Estimates, from a fitted model

For each compound: ML-estimated effective electron mass [m₀]; ML-estimated formation enthalpy [eV per atom]; ML-estimated Debye temperature [K]; ML-estimated modulus of compression [GPa]
Sr1.8Ca0.2TiO4: 0.76 -3.39 510 130
Cu0.85Ag0.15Cl: 0.43 -0.71 170 39
Zn2Si: 0.29 -0.06 410 77
Mn3Se2NO11: 2.6 -1.28 330 54
Pb0.98Ce0.02Te: 0.059 -0.39 170 41
FeGaZnS4: 5.3 -0.84 320 56
GeSe0.4S0.6: 0.30 -0.33 240 39
Li8W4N2O13: 4.0 -2.15 360 63
TlSn2F5: 0.69 -2.19 170 17
Yb2Cd0.2Zn0.8S4: 2.5 -1.79 260 72
Sr0.92La0.08SnO3: 0.37 -2.64 500 160
AgTl5S8: 0.50 -0.22 150 28
AgBiBr4: 0.63 -0.67 120 21
HfAl2S5: 0.74 -1.53 350 64
Cd0.87Ni0.58In1.1Ti0.45O4 (Fd-3m): 0.33 -1.91 410 170
Pb0.4Sr0.6S: 0.33 -1.64 250 50
BaFeBO4: 16 -2.59 380 90
Ca3AlP3: 0.52 -1.23 400 57
Al2Fe2.83Co0.17Si3: 2.2 -0.39 640 160
Sn0.1Ge0.9As: 0.28 -0.08 260 44
Ba2InGaO5: 0.36 -2.53 340 110
Sr0.69Hg0.31Te: 0.20 -1.33 160 35
Be1.15BiB0.7Sn0.15O4: 0.9 -2.24 410 90
BIn0.2Ga0.8Zn3O6: 0.34 -2.12 460 140